Estimates for ideal, clean interfaces

Q: What does ML-estimated r2SCAN+rVV10 give for CaMgC₂O₆(101̄4) with a Pb(111) overlayer (remark: this method failed a lab check: work of separation)?
A: The W_sep is 0.3 J/m2.

Task: estimate the ML-estimated r2SCAN+rVV10 result for Pm-3m NdHg(100) on P6/mmm TaB2(10-11).
Answer: W_sep 2.7 J/m2

Q: What does ML-estimated r2SCAN+rVV10 give for ZnRh₂O₄(111) with a LaYO₃(110) overlayer?
A: The W_sep is 2.4 J/m2.

Q: What does ML-estimated r2SCAN+rVV10 give for Cu(110) with a ZrTe₃(001) overlayer?
A: The W_sep is 1.3 J/m2.

Task: estimate the ML-estimated r2SCAN+rVV10 result for YB₁₂(110) with a PrPt₂(110) overlayer.
Answer: W_sep 4 J/m2

Q: What does ML-estimated r2SCAN+rVV10 give for Hf(101̄1) with a Fe₃Al(110) overlayer?
A: The W_sep is 3.9 J/m2.

Q: What does ML-estimated r2SCAN+rVV10 give for Rh(111) with a HfW₂(111) overlayer?
A: The W_sep is 6.2 J/m2.

Q: What does ML-estimated r2SCAN+rVV10 give for SrO₂(001) with a NiSi(001) overlayer (remark: this method failed a lab check: work of separation)?
A: The W_sep is 2.5 J/m2.

Task: estimate the ML-estimated r2SCAN+rVV10 result for trigonal GeO₂(101̄0) with a VNi₃(112) overlayer (remark: this method failed a lab check: work of separation).
Answer: W_sep 3.3 J/m2

Q: What does ML-estimated r2SCAN+rVV10 give for Ru(0001) in contact with Ta-terminated ε-Fe2N-structured Ta₂N(0001) (remark: this method has passed no lab check, and failed one on pairs that react)?
A: The W_sep is 6 J/m2.

Task: estimate the ML-estimated r2SCAN+rVV10 result for MoGe₂(001) with a Hf₂Si(101) overlayer.
Answer: W_sep 3.6 J/m2

Task: estimate the ML-estimated r2SCAN+rVV10 result for I4/m Hf5Te4(100) on P6/mmm LaCu2(10-10).
Answer: W_sep 1.2 J/m2

Task: estimate the ML-estimated r2SCAN+rVV10 result for P63/mmc Ta2GaC(0001) on P6/mmm FeSn(0001).
Answer: W_sep 4.8 J/m2

Q: What does ML-estimated r2SCAN+rVV10 give for YGe(010) with a β-W(110) overlayer?
A: The W_sep is 3.3 J/m2.

Task: estimate the ML-estimated r2SCAN+rVV10 result for SrF₂(110) with a Ta₂Se₃(101̄) overlayer (remark: this method failed a lab check: work of separation).
Answer: W_sep 0.3 J/m2

Task: estimate the ML-estimated r2SCAN+rVV10 result for P63/mmc Ru(0001) on Pm-3m ZrIr3(100).
Answer: W_sep 5.4 J/m2